Estimated by a model fitted to DFT

Calculations on Pnma MoGe2(001) on Pmc21 AlGaN2(010) [wurtzite (10-10)] with ML-predicted r2SCAN+rVV10 (remark: this method failed a lab check: work of separation) yield an interface separation energy of 2.1 J m⁻².